# Values estimated by a neural network (not calculations)

When Sn(100) on C(110) (diamond structure) is calculated with ML-r2SCAN+rVV10 with HSE06 band edges, the barrier height Φ$_{Bn}$ is 4.15 eV.
We ran ML-r2SCAN+rVV10 with HSE06 band edges on Pt3Sn(111) on MgWO4(010) (wolframite structure) and found that its barrier height Φ$_{Bn}$ is 1.31 eV.